Ti2SiO5 (I41/amd), (110) surface / ML-r2SCAN+U / ionization energy: 4.63 eV
Heusler Fe$_2$TiGa, (110) surface plane / ML-r²SCAN / adsorption energy of F by r2SCAN: -1.91 eV
La$_3$MgAl$_8$Sn$_2$Au$_6$ (P-6m2), neutral lanthanum-site vacancy (VLa), La-rich / ML-r²SCAN / formation energy: 3.90 eV
amorphous Hf87Nb13 oxide / ML-r2SCAN with HSE06's shift (remark: a learned potential made the glass; this method failed a lab check) / estimated Tauc gap: 4.45 eV
Ag$_3$InAl$_2$Se$_6$ (I-4), selenium-site iodine (ISe) / an ML model of the study of a defect (r2SCAN+rVV10, against HSE06's band edges) (remark: further charges may be stable) / defect's formation energy in mid-gap, under the growth that favours it: 1.09 eV
Sc$_{10}$In$_3$S$_3$ (P2$_1$/m) / ML-GGA-PBEsol / estimated band gap: 0.00 eV
monoclinic barium magnesium disilicate, at 300 K / ML-r²SCAN / isotopically pure lattice thermal conductivity: 3.3 W/(m K)
Sc3WN5 (I-4m2), W migration by the interstitial mechanism, path: the easiest / ML-r2SCAN on a learned potential's paths / migration barrier: 1.34 eV